# Machine-learning estimates for possibly hypothetical materials

## ZrRhSb (zirconium rhodium antimonide) (space group F-43m), selenium at the antimony position
ML-r²SCAN with HSE06 band edges results
remark: further charges may be stable
(+1/0) charge transition level above the VBM: 1.47 eV

## MgRu₆P₄ (magnesium ruthenium phosphide) (space group P-6m2), (20-21)-oriented surface
ML-RPBE results
RPBE adsorption energy of C: 1.68 eV

## Ta2Nb2Po5O5 (space group I4/mmm), (101) surface
ML-BEEF-vdW, on RPBE's structures results
E_ads(H) from BEEF-vdW: -0.20 eV

## hexagonal MnAs(10-10)/cubic AgCl(100) stack
ML-r²SCAN+rVV10 results
remark: this method failed a lab check
interfacial work of separation: 0.72 J m-2

## Y₄Zr₃Ni₄₇Sb₁₆ (yttrium zirconium nickel antimonide) (space group P4/mmm), (110)-oriented surface
ML-DFT (r2SCAN) results
WF: 4.20 eV

## Sr₂BN₂Br (space group Pnma), (100)-oriented surface
ML-DFT (r2SCAN) results
ionization potential: 4.38 eV

## CaAu₂O₂ (calcium gold oxide) (space group I4₁/amd)
ML-DFT (r2SCAN) results
isotopically pure average lattice thermal conductivity at 300 K (r2SCAN, BTE): 2.07 W/(m·K)

## AlN (space group P63mc), Zr on Al's site
ML-hybrid DFT (HSE06) results
remark: further charges may be stable
(+1/0) charge transition level above the VBM: 4.63 eV

## ErGa₃/Ga₂AsP(001)
ML-r²SCAN with HSE06 band edges results
remark: this method failed a lab check; 4f levels left out
n-type barrier height: 0.83 eV

## thallium vanadium sulfide (space group I-43m), V–S exchange defect, charge: 0
ML-DFT (r2SCAN) results
energy required to interchange two atoms on nearby lattice sites: 6.45 eV

## cobalt(III) phosphate (space group C2/m)
ML-r²SCAN+U+rVV10 results
m_h: 4.4 mₑ

## NaTaOCl₄ (space group C2)
ML-r²SCAN+rVV10 results
m_h: 3.12 mₑ